Surrogate-model predictions

sinoite (disilicon dinitride oxide), molybdenum–nitrogen defect pair (Mo_Si–N_i) by estimated HSE06 (remark: shallow levels aren't counted) → transition level below conduction band (-2/-3) 1.05 eV
monoclinic hafnium(IV) oxide (P2_1/c), tungsten–sodium defect pair (W_Hf–Na_i) by ML-HSE06 (remark: shallow levels aren't counted) → transition level below conduction band (+2/+1) 2.42 eV